Machine-learning estimates, not calculations

{"formula": "I4/mmm Mn2Au(103) on R-3m RbDyO2(10-11)", "xc": "ML-estimated r2SCAN+rVV10", "remark": "this method failed a lab check: work of separation", "work of separation [J/m²]": 1.11}
{"formula": "P63/mmc TaS2(0001) on R-3m RbLaO2(0001)", "xc": "ML-estimated r2SCAN+rVV10", "remark": "this method failed a lab check: work of separation", "work of separation [J/m²]": 0.53}
{"formula": "cubic LiTl(100)/monoclinic NbAs2(20-1) interface", "xc": "ML-estimated r2SCAN+rVV10", "work of separation [J/m²]": 1.85}
{"formula": "orthorhombic Ni2Si(100)/hexagonal WN(0001) interface", "xc": "ML-estimated r2SCAN+rVV10", "work of separation [J/m²]": 4.9}
{"formula": "cubic Cu(100)/tetragonal Ni2B(101) interface", "xc": "ML-estimated r2SCAN+rVV10", "work of separation [J/m²]": 3.92}
{"formula": "cubic Ta(100)/tetragonal Ni3P(110) interface", "xc": "ML-estimated r2SCAN+rVV10", "work of separation [J/m²]": 4.33}
{"formula": "cubic TiC(100)/tetragonal NbPd3(001) interface", "xc": "ML-estimated r2SCAN+rVV10", "work of separation [J/m²]": 3.41}
{"formula": "cubic TiN(100)/hexagonal PtSb(10-10) interface", "xc": "ML-estimated r2SCAN+rVV10", "work of separation [J/m²]": 0.89}
{"formula": "cubic DyH2(110)/rhombohedral KNdS2(10-14) interface", "xc": "ML-estimated r2SCAN+rVV10", "remark": "this method failed a lab check: work of separation", "work of separation [J/m²]": 0.77}
{"formula": "cubic Co2MnSi(110)/orthorhombic OsAs2(010) interface", "xc": "ML-estimated r2SCAN+rVV10", "remark": "this method failed a lab check: work of separation", "work of separation [J/m²]": 2.71}
{"formula": "orthorhombic YFeO3(110)/orthorhombic Sr2Si(100) interface", "xc": "ML-estimated r2SCAN+rVV10", "work of separation [J/m²]": 2.31}
{"formula": "rhombohedral Ba3P2O8(0001)/rhombohedral ZnSnF6(01-12) interface", "xc": "ML-estimated r2SCAN+rVV10", "work of separation [J/m²]": 0.33}
{"formula": "P63mc CdS(11-20) on I-42m Zr3GeO8(001)", "xc": "ML-estimated r2SCAN+rVV10", "work of separation [J/m²]": 0.73}
{"formula": "cubic ScB12(111)/rhombohedral Ga2O3(0001) interface", "xc": "ML-estimated r2SCAN+rVV10", "remark": "this method failed a lab check: work of separation", "work of separation [J/m²]": 2.05}
{"formula": "hexagonal Hf5Si3(0001)/rhombohedral KYS2(0001) interface", "xc": "ML-estimated r2SCAN+rVV10", "remark": "this method failed a lab check: work of separation", "work of separation [J/m²]": 1.02}
{"formula": "tetragonal BiOI(001)/orthorhombic GeF2(100) interface", "xc": "ML-estimated r2SCAN+rVV10", "work of separation [J/m²]": 0.14}
{"formula": "cubic Cu(111)/orthorhombic OsP2(010) interface", "xc": "ML-estimated r2SCAN+rVV10", "remark": "this method failed a lab check: work of separation", "work of separation [J/m²]": 2.7}
{"formula": "tetragonal Bi2O2Te(103)/rhombohedral KLuS2(10-14) interface", "xc": "ML-estimated r2SCAN+rVV10", "work of separation [J/m²]": 0.94}
{"formula": "orthorhombic MoGe2(101)/W(110) (Im-3m) interface", "xc": "ML-estimated r2SCAN+rVV10", "work of separation [J/m²]": 4.03}
{"formula": "cubic LaRh2(110)/orthorhombic YFeO3(100) interface", "xc": "ML-estimated r2SCAN+rVV10", "remark": "this method failed a lab check: work of separation", "work of separation [J/m²]": 2.61}
{"formula": "Pm-3m BaMoO3(110) on P21/m In6S7(100)", "xc": "ML-estimated r2SCAN+rVV10", "remark": "this method failed a lab check: work of separation", "work of separation [J/m²]": 1.3}
{"formula": "tetragonal Zr2Si(001)/orthorhombic V3B4(112) interface", "xc": "ML-estimated r2SCAN+rVV10", "work of separation [J/m²]": 4.24}
{"formula": "hexagonal WN(0001)/trigonal Er2O2Se(0001) interface", "xc": "ML-estimated r2SCAN+rVV10", "remark": "this method failed a lab check: work of separation", "work of separation [J/m²]": 2.51}
{"formula": "rhombohedral NdAlO3(11-20)/cubic GaN(110) interface", "xc": "ML-estimated r2SCAN+rVV10", "work of separation [J/m²]": 2.13}